Machine-learning estimates, not calculations

The first-neighbour pair formed by a single Be interstitial and the Be_i defect in alpha-GaN was studied in surrogate HSE06, where its binding energy for Be_i(+2) + Be_i(+2) + 3 e⁻ → Be_i–Be_i(+1) equals -0.05 eV.

A single Ga interstitial next to Sn substituting for Ga in beta-Ga2O3 was studied in ML-HSE06, where its stabilization energy of the pair in Sn_Ga(+1) + Ga_i(+3) → Sn_Ga–Ga_i(+4) equals -1.18 eV.

A Ge_W substitution paired with a vacancy on the Se site in 2H-WSe2 was studied in surrogate HSE06, where its neutral binding energy equals 0.49 eV.

The nearest-neighbour pair of substitutional Fe on the Al site and a single Y atom replacing Al in wurtzite AlN was studied in surrogate HSE06 (remark: shallow levels aren't counted), where its thermodynamic charge transition level (0/-1) from the valence band equals 3.32 eV.

Fe interstitial in charge state +2 in θ-Al2O3 was studied in ML-predicted r2SCAN, where its kinetic barrier to long-range diffusion equals 0.52 eV.

A Hf atom occupying a B site paired with interstitial Mn in h-BN in P63/mmc was studied in ML-predicted HSE06 (remark: shallow levels aren't counted), where its thermodynamic charge transition level (0/-1) from the valence band equals 5.06 eV.

Substitutional Pd on the Si site paired with an extra Mn atom between lattice sites at nearest-neighbour distance in diamond cubic Si in Fd-3m was studied in ML-predicted HSE06 (remark: shallow levels aren't counted), where its thermodynamic +2/+1 level above the valence band equals 0.04 eV.

Within ML-estimated r2SCAN, Ta on interstitial sites [+5] in La2O3 (hexagonal) is found to have a long-range migration barrier of 1.97 eV.